At the ML-r²SCAN+rVV10 level, amorphous Si75B15H6C4 at 2.414 g/cm³ (remark: a learned potential made the glass) shows a Young's modulus of 128 GPa.

At the ML-r2SCAN level, the (103) facet of MgTaPd5 (space group #139) shows a work function of 4.41 eV.

At the ML-r²SCAN, quasi-harmonic to first order level, Sc3Te4 (space group I4/mmm) shows a mean linear thermal expansion at 300 K by r2SCAN of 13.0 10⁻⁶/K.

At the ML-r²SCAN+U+rVV10 level, Zn2Cd3Ga6O15 (space group P-1) shows an energy of formation of -1.77 eV/atom.

According to ML-HSE06, a Cl-on-O substitution (ClO) in C20H14O2 (space group #2) (remark: further charges may be stable) has a transition level above valence band (+1/0) of 1.29 eV.

At the ML-r2SCAN level, the (110) surface of Ca3GeSe3S (space group P21) shows an ionization energy of 4.81 eV.

According to ML-r²SCAN+rVV10, K5AuO2(GeO3) (space group #2) has a hole mass of 12.8 m_e.

At the ML-r²SCAN+rVV10 level, Pu7Sc16UCl48 (space group #12) shows a shear modulus of 15.2 GPa.

At the ML-r²SCAN+rVV10 level, boron hafnium magnesium oxynitride glass (B0.51Hf0.34Mg0.15O0.797N0.532) (remark: a learned potential made the glass) shows a formation energy of -2.28 eV/atom.

At the ML-r2SCAN level, F7Mg4Sn9 (space group #42) shows an energy of formation of -1.72 eV/atom.

At the ML-HSE06 level, an O-on-P substitution (OP) in BP (space group #186) (remark: further charges may be stable) shows a transition level above valence band (0/-1) of 1.59 eV.

According to ML-r²SCAN+rVV10 with HSE06 band edges, the hexagonal WN(10-10)/orthorhombic GdAlO3(100) interface, coincidence cell 3 (remark: this method failed a lab check; 4f levels left out) has an electron barrier of 2.87 eV.